BaFeTiP₃O₁₂ (space group R3c, #161) was studied in ML-r2SCAN+U, where its θ_Debye equals 549 K. Within ML-r2SCAN+rVV10, against HSE06's band edges, interstitial Ni in Na5NpCd3S8 (space group Cmcm) is found to have a depth of the deepest CTL from the closest band edge of 0.77 eV. Cu2InAlS4 (space group I-4) was studied in ML-r2SCAN+rVV10, where its vibrational Helmholtz free energy at 298 K equals -5 meV per atom. Within ML-r2SCAN+rVV10, Sc₆BiSbPtSe₃ (space group P4mm, #99) is found to have a D(EF) of 0.510 per eV per atom.